Machine-learning estimates, not calculations

Interstitial N next to interstitial vanadium (V, which isn't a vacancy) in diamond cubic Si (Fd-3m) was studied in estimated HSE, where its binding energy (positive if they attract) (between neutral defects) equals 2.41 eV. A complex of substitutional nitrogen on the oxygen site and an iron interstitial defect in monoclinic HfO₂ (P2₁/c, monoclinic) was studied in estimated HSE, where its binding energy (positive if they attract) (N_O(+3) + Fe_i(+3) → N_O–Fe_i(+6)) equals -1.18 eV.